Rough figures, taken from calculations and perturbed at random

When substitutional gallium on the zirconium site complexed with substitutional nitrogen on the oxygen site (Ga(Zr)–N(O)) in m-zirconia is calculated with approximate hybrid DFT (HSE06), the association energy (isolated defects minus complex) for neutral defects is 2.6 eV. We ran approximate hybrid DFT (HSE06) on substitutional sulfur on the oxygen site complexed with an oxygen interstitial (S(O)–O(i)) in monoclinic hafnium oxide (remark: S_O–O_i(+2) has rearranged away from the named sites) and found that its association energy (isolated defects minus complex) for Fermi level in the middle of the gap is 1.2 eV. When substitutional carbon on the nitrogen site complexed with substitutional phosphorus on the nitrogen site (C(N)–P(N)) in wurtzite gallium nitride is calculated with approximate hybrid DFT (HSE06), the association energy (isolated defects minus complex) for C(N)× + P(N)• → (C(N)–P(N))• is 1.11 eV. We ran approximate hybrid DFT (HSE06) on substitutional phosphorus on the silicon site complexed with a carbon interstitial (P(Si)–C(i)) in 4H-silicon carbide and found that its trap level E_t − E_v (2+/3+) is 0.03 eV. We ran approximate hybrid DFT (HSE06) on Sn on Ga's site next to Zn on Ga's site in β-Ga2O3 in C2/m and found that its association energy (isolated defects minus complex) for neutral defects is 3.35 eV. When substitutional zirconium on the silicon site complexed with a copper interstitial defect (Zr(Si)–Cu(i)) in alpha-quartz silica in P3221, #154 is calculated with approximate hybrid DFT (HSE06), the association energy (isolated defects minus complex) for Zr(Si)× + Cu(i)• → (Zr(Si)–Cu(i))• is 0.09 eV. When sulfur interstitial migration in ordered ferroelectric Hf0.5Zr0.5O2 (q = -2) is calculated with approximate DFT (r2SCAN) (remark: In r2SCAN a form with the displaced host atom further from the guest, or the host further rearranged, lies up to 0.2 eV below the lowest compact form), the migration barrier in the (0 1 0) plane is 0.84 eV.